compound, space group, system, theory, result
NaSrCaTlP2S8, "P-1, no. 2", temperature: 300, ML-r²SCAN, "κ_L (avg., isotopically pure, 300 K, r2SCAN-BTE) 0.45 W/m-K"
RbNd2CuS4, "Cmcm, no. 63", T/K = 300, ML-r²SCAN, lattice contribution to thermal conductivity in the isotopically pure limit 2.33 W/m-K
PtCu(NO3)2, "C2/c, no. 15", T/K = 300, ML-r²SCAN, lattice contribution to thermal conductivity in the isotopically pure limit 3.7 W/m-K
InGa2Sb3, P212121, at 300 K, ML-r²SCAN+rVV10, lattice contribution to thermal conductivity in the isotopically pure limit 9.8 W/m-K
Li2CuVTe4, "P-42m, no. 111", temperature: 300, ML-r²SCAN, "κ_L (avg., isotopically pure, 300 K, r2SCAN-BTE) 2.52 W/m-K"
SrCdOTe, "Pnma, no. 62", T/K = 300, ML-r²SCAN+rVV10, lattice contribution to thermal conductivity in the isotopically pure limit 1.87 W/m-K
Li8V5S14, P21/m, at 300 K, ML-r²SCAN+rVV10, lattice contribution to thermal conductivity in the isotopically pure limit 1.76 W/m-K
Na3AuO3, "P21/c, no. 14", T/K = 300, ML-r²SCAN, lattice contribution to thermal conductivity in the isotopically pure limit 3.13 W/m-K
Li8PtO6, "R-3, no. 148", T/K = 300, ML-r²SCAN, lattice contribution to thermal conductivity in the isotopically pure limit 5.0 W/m-K
K2NpPuN4, P2/m, at 300 K, ML-r²SCAN, lattice contribution to thermal conductivity in the isotopically pure limit 6.1 W/m-K
In4CuTe3PS4, "Pnma, no. 62", temperature: 300, ML-r²SCAN+rVV10, "κ_L (avg., isotopically pure, 300 K, r2SCAN-BTE) 1.37 W/m-K"
Ag2ZnGeTe3S, Cm, -, ML-r²SCAN, "κ_L (avg., isotopically pure, 300 K, r2SCAN-BTE) 0.96 W/m-K"